Estimates, from a fitted model

For each compound: ML-estimated incompressibility [GPa]; ML-estimated formation energy [eV/atom]; ML-estimated average volume per atom [Å³]
Er3Nb16Ag3Pd5 | 156, -0.19, 18.1
Fe2.71Ni0.29P | 171, -0.36, 11.5
SeP5 | 17.8, -0.08, 22
Mg0.27Fe0.73O | 152, -1.90, 10.0
La0.52Pr0.48Os4P12 | 187, -0.65, 15.6
La2N3 | 104, -1.25, 16.7
NH4As4Se6I | 16.7, -0.10, 21
Ca0.97Hf1.2Ti0.52Si0.3O5 | 145, -3.54, 12.3